Approximate values from a learned model for possibly hypothetical materials (not calculations).

Formula & Space group & Functional & Shear modulus [GPa] \\
\hline
Sr3AsF3 & R-3 & ML-r2SCAN+rVV10 & 26.5 \\